Surrogate-model predictions for materials that may not exist (not calculations).

Ir(001) bonded to WO3(010) by ML-r²SCAN+rVV10 with HSE06 band edges -> electron barrier 0.05 eV
TiAl(101) bonded to AlPO4(10−12) by ML-r²SCAN+rVV10 with HSE06 band edges -> electron barrier 2.55 eV
Rh(001) bonded to PbO(001) by ML-r²SCAN+rVV10 with HSE06 band edges -> electron barrier 0.85 eV
Cu(111) on SnO2(100) (rutile structure) by ML-r²SCAN+rVV10 with HSE06 band edges -> electron barrier -0.34 eV
Ir(111) bonded to Sr2TiO4(001) by ML-r²SCAN+rVV10 with HSE06 band edges -> electron barrier 1.28 eV
CuPd(110) bonded to BiOCl(001) by ML-r²SCAN+rVV10 with HSE06 band edges -> electron barrier 0.02 eV
CuPd(110) bonded to corundum-structured Al2O3(11−20) by ML-r²SCAN+rVV10 with HSE06 band edges -> electron barrier 3.63 eV
Ru(0001) on KBr(110) (rock salt structure) by ML-r²SCAN+rVV10 with HSE06 band edges -> electron barrier 2.08 eV
Na(110) on InTaO4(−111) (wolframite structure) by ML-r²SCAN+rVV10 with HSE06 band edges -> electron barrier 1.23 eV
Nb(110) on YAlO3(001) (orthorhombic perovskite structure) by ML-r²SCAN+rVV10 with HSE06 band edges -> electron barrier 2.83 eV
Cu3Au(111) bonded to MgF2(110) by ML-r²SCAN+rVV10 with HSE06 band edges -> electron barrier 3.07 eV
Na(110) on SiC(10−10) (4H structure) by ML-r²SCAN+rVV10 with HSE06 band edges -> electron barrier 1.66 eV
TiN(001) bonded to BaO(110) by ML-r²SCAN+rVV10 with HSE06 band edges -> electron barrier -0.05 eV
V(110) on WO3(−101) (monoclinic tungsten trioxide structure) by ML-r²SCAN+rVV10 with HSE06 band edges -> electron barrier -0.10 eV
Cu(001) bonded to ZnTiO3(0001) by ML-r²SCAN+rVV10 with HSE06 band edges -> electron barrier 1.83 eV
La(111) bonded to MgF2(110) by ML-r²SCAN+rVV10 with HSE06 band edges -> electron barrier 1.83 eV
Pd(001) bonded to ZnTiO3(10−14) by ML-r²SCAN+rVV10 with HSE06 band edges -> electron barrier 1.86 eV
Cr(110) bonded to Ca-terminated CaSnO3(010) by ML-r²SCAN+rVV10 with HSE06 band edges -> electron barrier 0.13 eV
V(110) on In2O3(110) (bixbyite structure) by ML-r²SCAN+rVV10 with HSE06 band edges -> electron barrier -0.62 eV
CuAu(101) bonded to AlN(11−20) by ML-r²SCAN+rVV10 with HSE06 band edges -> electron barrier 3.21 eV
TiN(001) bonded to Nb2O5(110) by ML-r²SCAN+rVV10 with HSE06 band edges -> electron barrier 0.55 eV
Pt(001) bonded to Li2CO3(001) by ML-r²SCAN+rVV10 with HSE06 band edges -> electron barrier 4.86 eV
Ti(0001) on YF3(111) (β-YF3 structure) by ML-r²SCAN+rVV10 with HSE06 band edges -> electron barrier 3.09 eV
Na(110) bonded to Ta2O5(111) by ML-r²SCAN+rVV10 with HSE06 band edges -> electron barrier 0.37 eV
V(110) bonded to rutile-structured GeO2(110) by ML-r²SCAN+rVV10 with HSE06 band edges -> electron barrier 0.45 eV
TiN(001) bonded to LaAlO3(10−14) by ML-r²SCAN+rVV10 with HSE06 band edges -> electron barrier 0.77 eV
Pt(001) bonded to ZnO(11−20) by ML-r²SCAN+rVV10 with HSE06 band edges -> electron barrier 0.57 eV
Tl(0001) bonded to SrMoO4(112) by ML-r²SCAN+rVV10 with HSE06 band edges -> electron barrier 0.81 eV
Ce(001) bonded to polar orthorhombic hafnia-structured HfO2(210) by ML-r²SCAN+rVV10 with HSE06 band edges -> electron barrier 1.51 eV
RuAl(110) bonded to MgCO3(10−14) by ML-r²SCAN+rVV10 with HSE06 band edges -> electron barrier 2.66 eV
Ir(001) on K-ended KMgF3(001) (cubic perovskite structure) by ML-r²SCAN+rVV10 with HSE06 band edges -> electron barrier 6.18 eV
Pb(111) bonded to Sr-terminated SrHfO3(010) by ML-r²SCAN+rVV10 with HSE06 band edges -> electron barrier 2.75 eV